These calculated values have been blurred a little, so none is exact

[approximate HSE] hafnia [No. 29], Hf-site Zr next to Hf-site Al (remark: the host may rearrange around Al_Hf–Zr_Hf(+2); the host may rearrange around Al_Hf(+1)): association energy (energy cost of separating the pair) for (Al_Hf-Zr_Hf)²⁺ formed from Al_Hf⁺ + Zr_Hf⁰ + h⁺ = -0.16 eV
[approximate HSE] monoclinic zirconium dioxide, Zr-site Hf next to Zr-site Ca (remark: the host may rearrange around Ca_Zr–Hf_Zr(0)): trap level Et − Ev (0/2-) = 1 eV